Within ML-r2SCAN and r2SCAN+rVV10, Mg4SiTe6 (Cc) is found to have an electronic permittivity of 6.14. ordered Na2.5Li2.5AgPb2Se3.5S3.5 (C2/c) was studied in ML-r2SCAN meta-GGA, where its electronic permittivity by r2SCAN equals 7.25. Within ML-r2SCAN meta-GGA, CoTlO3 (Pna2_1) is found to have an electronic permittivity by r2SCAN of 9.3. Within ML-HSE06, on the structure from r2SCANh, YZrNbO6 (P3) is found to have an electronic permittivity in HSE06 of 4.36. Within ML-HSE06 hybrid DFT, NiTiMoO6 (C2/c) is found to have an electronic permittivity of 5.64. LaYIn2Se4 (P2/m) was studied in ML-r2SCAN and r2SCAN+rVV10, where its electronic permittivity equals 8.3. Within ML-HSE06 hybrid DFT, Li2MgSiSe3S (Cm) is found to have an electronic permittivity of 4.39. Tl2Zr4O9 (C2/m) was studied in ML-HSE06 hybrid DFT, where its electronic permittivity equals 4.27. Sr3Al10PtO20 (C2/m) was studied in ML-HSE06 hybrid DFT, where its electronic permittivity equals 3.00. Within ML-HSE06 hybrid DFT, K4Li2IrCl2O5 (C2/c) is found to have an electronic permittivity of 3.13. BaCa3(O2)4 (P2/c) was studied in ML-HSE06 hybrid DFT, where its electronic permittivity equals 3.09. Y2MgBe2Si2O10 (P2_1/c) was studied in ML-HSE06 hybrid DFT, where its electronic permittivity equals 3.09.